formula; functional; remark; electron barrier height [eV]
GaTaO4 gate dielectric on Si; ML-r2SCAN with hybrid band edges, after melting in r2SCAN; this method failed a lab check; 0.73